Machine-learning estimates, not calculations

Crystal, Theory, Remark, Work of separation W_sep [J/m²]
CsCl-type TbZn(110)/cubic lanthanum monotelluride (100), ML-r²SCAN+rVV10, -, 1.33
bcc niobium(111)/cubic titanium nickel tin (110), ML-r²SCAN+rVV10, this method failed a lab check: work of separation, 3.55
tetragonal tetrapalladium sulfide (100)/orthorhombic Pd₂B(101), ML-r²SCAN+rVV10, -, 3.78
fcc lead(100)/trigonal dititanium oxide (0001), ML-r²SCAN+rVV10, -, 2.25
tetragonal iron platinum (001)/tetragonal zinc germanium phosphide (100), ML-r²SCAN+rVV10, this method failed a lab check: work of separation, 2.72
B2 YAg(110)/hexagonal hafnium diboride (10-11), ML-r²SCAN+rVV10, -, 2.81
hafnium(0001) coating on Zr-terminated strontium zirconate (101), ML-r²SCAN+rVV10, this method failed a lab check: a work of adhesion's change between two substrates, 2.03
C2/m As2Te3(001) on P63/mmc SrIn2P2(0001), ML-r²SCAN+rVV10, -, 0.99
face-centered cubic nickel(100)/chalcopyrite silver aluminum telluride (110), ML-r²SCAN+rVV10, this method failed a lab check: work of separation, 1.96
P6222 NbGe2(10-10) on Fm-3m TbAs(100), ML-r²SCAN+rVV10, -, 1.64
hexagonal zinc(0001)/B₂₇-TiB(101), ML-r²SCAN+rVV10, -, 3.2
cubic calcium(111)/monoclinic CuAl(10-1), ML-r²SCAN+rVV10, -, 2.08
cubic argon(111)/rhombohedral Sb₂Te₂Se(0001), ML-r²SCAN+rVV10, -, 0.13
Be(0001) on Sb2O3(100) (valentinite structure), ML-r²SCAN+rVV10, this method failed a lab check: a work of adhesion's change between two substrates, 0.25
cubic aluminum arsenide (110)/tetragonal Ga₂AsP(112) [zincblende (110)], ML-r²SCAN+rVV10, -, 1.98
hexagonal magnesium(10-11)/tetragonal platinum(II) sulfide (112), ML-r²SCAN+rVV10, this method failed a lab check: work of separation, 2.66
cobalt(0001) coating on molybdenum monoboride (110), ML-r²SCAN+rVV10, "this method has passed no lab check, and failed one on pairs that react", 4.13
P-3m1 Tm2O2S(0001) on Cmcm BaZnOS(010), ML-r²SCAN+rVV10, -, 0.56
hexagonal SrAg₅(10-10)/cubic ruthenium aluminide (110), ML-r²SCAN+rVV10, -, 2.23
bcc vanadium(110)/trigonal silica(10-11), ML-r²SCAN+rVV10, this method failed a lab check: work of separation, 3.23
orthorhombic Cu₂SnTe₃(010)/indium monoselenide (0001) [P-6m2], ML-r²SCAN+rVV10, this method failed a lab check: work of separation, 0.21
I4/mcm Mo5Ge3(100) on I4/mcm Co2B(101), ML-r²SCAN+rVV10, -, 3.02
cubic SrTl(111)/B2 PrMg(111), ML-r²SCAN+rVV10, -, 2.05
α-GaGeTe(0001)/hexagonal indium nitride (0001)A, ML-r²SCAN+rVV10, -, 0.53
monoclinic HgCdO₂(010)/cubic potassium zinc fluoride (110), ML-r²SCAN+rVV10, -, 0.82
cubic cadmium selenide (110)/trigonal SrZn₂P₂(0001), ML-r²SCAN+rVV10, -, 0.52
cubic scandium monosulfide (100)/α-Al(100), ML-r²SCAN+rVV10, -, 1.15
cubic YMg(110)/cubic magnesium stannide (110), ML-r²SCAN+rVV10, this method failed a lab check: work of separation, 1.65
MAX-phase Ti₂GaN(0001)/monoclinic niobium diarsenide (10-1), ML-r²SCAN+rVV10, -, 3.42
cubic iron rhodium (110)/cubic aluminum antimonide (111)A, ML-r²SCAN+rVV10, this method failed a lab check: work of separation, 2.03
Pm-3n Nb3Pt(100) on P42/mnm MoO2(001), ML-r²SCAN+rVV10, -, 3.88
hexagonal palladium silicide (0001)/hexagonal gallium(II) sulfide (0001), ML-r²SCAN+rVV10, this method failed a lab check: work of separation, 0.92